Within ML-r2SCAN+rVV10 with HSE06 band edges, Zn(0001) (P6_3/mmc) on a SnO(001) (P4/nmm) substrate (remark: this method failed a lab check) is found to have an electron barrier of -0.2 eV.
Within ML-r2SCAN+rVV10 with HSE06 band edges, MoO2(100) (P4_2/mnm) on a SrY2O4(001) (Pnma) substrate (remark: this method failed a lab check) is found to have an electron barrier of 2.8 eV.
Within ML-r2SCAN+rVV10 with HSE06 band edges, Mo2N(101) (I4_1/amd) on a HfS2(0001) (P-3m1) substrate (remark: this method failed a lab check) is found to have an electron barrier of 0.3 eV.
TiN(100) (Fm-3m) on a PbTiO3(100) (P4mm) substrate was studied in ML-r2SCAN+rVV10 with HSE06 band edges (remark: this method failed a lab check), where its electron barrier equals 0.2 eV.
Fd-3m ZrW2(100) on Fd-3m MgAl2O4(100), fit 2 was studied in ML-r2SCAN+rVV10 with HSE06 band edges (remark: this method failed a lab check), where its electron barrier equals 2.5 eV.
NbAs(001) (I4_1md) on a ZrOS(110) (P2_13) substrate was studied in ML-r2SCAN+rVV10 with HSE06 band edges (remark: this method failed a lab check), where its electron barrier equals 0.9 eV.
Within ML-r2SCAN+rVV10 with HSE06 band edges, Fm-3m NiSi2(110) on P21/m TiS3(001), fit 2 (remark: this method failed a lab check) is found to have an electron barrier of 0.2 eV.
Within ML-r2SCAN+rVV10 with HSE06 band edges, Ir3Si(001) (I4/mcm) on a Rb2Te(110) (Fm-3m) substrate, fit 2 (remark: this method failed a lab check) is found to have an electron barrier of 0.5 eV.
P63/mmc Zn(0001) on P21/c HfO2(10-1) was studied in ML-r2SCAN+rVV10 with HSE06 band edges (remark: this method failed a lab check), where its electron barrier equals 1.9 eV.
P63/mmc TaS2(0001) on Fm-3m MgO(100) was studied in ML-r2SCAN+rVV10 with HSE06 band edges (remark: this method failed a lab check), where its electron barrier equals 5.4 eV.
Within ML-r2SCAN+rVV10 with HSE06 band edges, ZrSi2(010) (Cmcm) on a Ba2PdF6(100) (Cmce) substrate (remark: this method failed a lab check) is found to have an electron barrier of 1.1 eV.
Within ML-r2SCAN+rVV10 with HSE06 band edges, WC(11-20) (P-6m2) on a Ca3Ti2O7(100) (Cmc2_1) substrate (remark: this method failed a lab check) is found to have an electron barrier of 0.3 eV.